Estimated by a model fitted to DFT

| Compound | Symmetry | Case | Functional | Remark | Result |
|---|---|---|---|---|---|
| wurtzite ZnO | P63mc | extra, interstitial F atom beside a Ge atom occupying a Zn site | estimated HSE06 | - | binding energy (Fermi level at mid-gap) 1.1 eV |
| 4H-SiC | - | chlorine substituting for carbon next to a Te_C substitution | estimated HSE06 | shallow levels aren't counted | transition level for 0/-1 relative to the VBM 2.86 eV |
| wurtzite AlN | - | first-neighbour pair formed by the Mg_Al substitutional defect and Cl at an interstitial site | ML-HSE06 | - | binding energy of the neutral pair 3.61 eV |
| alpha-quartz SiO2 | P3221 | single Na interstitial directly beside substitutional K on the Si site | surrogate HSE06 | shallow levels aren't counted | -1/-2 level below the conduction band minimum 4.17 eV |
| β-Si3N4 | P63/m | 1NN complex of Sr substituting for Si with Mg on the Si sublattice | ML-HSE06 | shallow levels aren't counted | ε(+1/0) − E_V 0.82 eV |
| HfO2 | Pca21 | 1NN complex of an extra Ni atom between lattice sites with P on the O sublattice | ML-predicted HSE06 | shallow levels aren't counted | E_C − ε(+5/+3) 4.13 eV |
| InGaZnO4 | P2/m | nearest-neighbor pair of a vacancy on the zinc site and substitutional silver on the zinc sublattice, an ordered alloy | surrogate HSE06 | shallow levels aren't counted | 0/-2 thermodynamic level (from VBM) 1.54 eV |
| beta-Ga2O3 | C2/m | 1NN complex of the Li_i defect with a vacancy left by a missing Ga atom | surrogate HSE06 | shallow levels aren't counted | (0/-1) level measured from the valence band maximum 1.33 eV |
| bulk 2H-MoS2 | - | complex of C on the S sublattice and one Sn atom in place of a host Mo atom at nearest-neighbour separation | surrogate HSE06 | - | binding energy for C_S(-1) + Sn_Mo(-1) → C_S–Sn_Mo(-2) 0.43 eV |
| bixbyite Y2O3 | - | extra Li atom between lattice sites directly beside Ca occupying one Y site | estimated HSE06 | shallow levels aren't counted | transition level above valence band (+1/0) 0.36 eV |
| Hf0.5Zr0.5O2 in hafnia's polar orthorhombic form, with Hf and Zr in alternate (001) planes | - | -2 state of diffusing Si interstitials | ML-r2SCAN | - | migration barrier 0.99 eV |
| fluorite CaF2 | - | Mo_Ca-Cu_i pair | ML-predicted HSE06 | shallow levels aren't counted | transition level for +1/0 relative to the VBM 7.31 eV |
| zinc-blende ZnTe | - | first-neighbour pair formed by the Be_i defect and S occupying one Te site | surrogate HSE06 | - | pair binding energy (S_Te(0) + Be_i(0) → S_Te–Be_i(0)) 0.44 eV |
| wurtzite GaN | - | Cu_Ga-Ga_i complex | surrogate HSE06 | - | binding energy (positive if they attract) (between neutral defects) 6.64 eV |
| GeO2 | - | interstitial Se atom in the +2 charge state, α-quartz | surrogate r2SCAN | - | energy barrier for diffusion (excluding formation) 0.99 eV |
| Ir | Fm-3m | Li_Ir + V_Ir complex, fcc | ML-estimated r2SCAN | - | kinetic barrier to long-range diffusion 2.08 eV |
| diamond | - | La_C-Sc_C pair | ML-estimated HSE06 | shallow levels aren't counted | transition level above valence band (+2/+1) 0.94 eV |
| ZrO2 | P42/nmc | interstitial iodine diffusion, tetragonal, charge -1 | ML-predicted r2SCAN | - | long-range migration barrier 1.15 eV |
| Si2N2O | Cmc21 | complex of a Mo_Si substitution and P on the N site | ML-predicted HSE06 | shallow levels aren't counted | ε(+1/0) above the valence band maximum 2.47 eV |
| zinc-blende BAs | - | one B atom in an interstitial position and Cu at a site normally held by B side by side | estimated HSE06 | - | energy lowering upon pairing, Cu_B(-1) + B_i(+1) → Cu_B–B_i(0) 1.41 eV |
| silicon | - | one F atom in an interstitial position and substitutional Ag on the Si site side by side | surrogate HSE06 | shallow levels aren't counted | 0/-1 thermodynamic level below the CBM 0.3 eV |
| germanium | - | N on Ge's site next to interstitial Cr | surrogate HSE06 | - | reaction energy gain for N_Ge(-1) + Cr_i(+1) → N_Ge–Cr_i(0) 1.67 eV |
| zinc-blende GaAs | F-43m | As replacing a Ga atom paired with a Ga vacancy | estimated HSE06 | - | binding energy of the complex formed via As_Ga(+1) + v_Ga(-3) → As_Ga–v_Ga(-2) 0.97 eV |
| ZrSiO4 | - | 0 state of Te(O) diffusing via V(O), zircon-type | ML-HSE06 | - | migration barrier 4.31 eV |